formula & theory & remark & W$_{sep}$ (unrelaxed) [J/m^2] \\
\hline
largely disordered WMg on top of amorphous ZrO$_{2}$ & ML-DFT-r2SCAN & a learned potential made the glass & 3.32 \\
CaLu on top of amorphous HfSiO$_{4}$, with 7 interfacial O atoms per nm² & ML-DFT-r2SCAN & a learned potential made the glass & 2.60 \\
Co$_{3}$Zr on top of amorphous HfSiO$_{4}$, with 7 interfacial O atoms per nm² & ML-DFT-r2SCAN & a learned potential made the glass & 2.16 \\
crystalline ScTaC$_{2}$ on top of amorphous ZrO$_{2}$, with 4.5 interfacial O atoms per nm² & ML-DFT-r2SCAN & a learned potential made the glass & 4.05 \\